All values below are estimates from a machine-learned model of what the named method would give, not calculations or measurements. Some random noise has been added.

Estimated E_b (energy cost of separating the pair) for neutral pair from neutral constituents for an O–Br defect pair (O_i–Br_Si) in zinc-blende SiGe (F-43m, chemically ordered alloy) (ML-hybrid DFT (HSE06)): about 1.0 eV.
The ML-hybrid DFT (HSE06) prediction for the pairing energy (neutral pair from neutral constituents, positive = bound) of tungsten at an interstitial site next to a substitutional bismuth atom (W_i–Bi_Ge) in diamond-cubic germanium (Fd-3m) is 0.28 eV.
In the case of Fe on Si's site next to interstitial Zn in zinc-blende SiGe (F-43m, an ordered alloy), the pairing energy for neutral defects (positive = bound) from ML-hybrid DFT (HSE06) is about 2.4 eV.
For the Li-Mo pair (Li$_\text{i}$–Mo$_\text{Si}$) in silicon-I, the ML-hybrid DFT (HSE06) association energy (neutral defects, isolated defects minus complex) is about 1.5 eV.
The ML-hybrid DFT (HSE06) data give the binding energy (positive if they attract) (between neutral defects) for the (Zn_Si–Ru_Si) defect complex in diamond cubic Si as 0.86 eV.
